ML-r2SCAN gives La19AgGe3As6S10 (P3) a plasma frequency of 1.9 eV.
ML-r2SCAN predicts that Sc3NiRu2 (P-6m2) has a plasma frequency of 4.4 eV.
ML-r2SCAN gives Ca2InAu7 (P-4m2) a plasma frequency of 5.0 eV.
ML-r2SCAN gives Mg4NiPt15 (P4/mmm) a plasma frequency of 4.7 eV.
ML-r2SCAN gives MgCu3Zn2 (P4/mmm) a plasma frequency of 8.5 eV.
ML-r2SCAN predicts that Ba5Co4GeRh2 (P2/m) has a plasma frequency of 1.4 eV.
ML-r2SCAN predicts that ZrNi2Mn (Pmmn) has a plasma frequency of 3.2 eV.
ML-r2SCAN gives BaCu3Si (P4_3) a plasma frequency of 3.3 eV.
ML-r2SCAN predicts that La16Bi6Rh3 (R-3m) has a plasma frequency of 1.7 eV.
ML-r2SCAN gives Nb2Ru5MgSb2 (P4/mbm) a plasma frequency of 2.6 eV.
ML-r2SCAN predicts that Fe2Ir4ZnAl (P4/mmm) has a plasma frequency of 4.9 eV.
ML-r2SCAN gives TiPt6Cu5 (P-6m2) a plasma frequency of 4.7 eV.
ML-r2SCAN predicts that YMg4Nb3 (P4/mmm) has a plasma frequency of 3.5 eV.
ML-r2SCAN gives Ba4LuIr3O12 (R-3m) a plasma frequency of 0.9 eV.
ML-r2SCAN predicts that MnCoSb2Pd6Rh6 (P4/mmm) has a plasma frequency of 3.8 eV.
ML-r2SCAN gives Cu2Ir5 (C2/c) a plasma frequency of 3.6 eV.